# Predictions of a model fitted to DFT for possibly hypothetical materials (not first-principles results)

ML-DFT (r2SCAN) run on calcium vanadium germanide Ca2V6Ge3 (#189) finished: plasma frequency ω_p = 1.75 eV